# Predictions of a model fitted to DFT for known or invented materials

Within ML-r2SCAN+rVV10, Pnma TiSi(110) on Fm-3m Al(111) (remark: this method failed a lab check) is found to have an ideal work of separation (W_sep) of 2.2 J/m2.
Pb2AcBrClF5(0 1 0) surface [C2, #5] was studied in ML-r2SCAN+rVV10, where its surface energy σ equals 0.4 J/m2.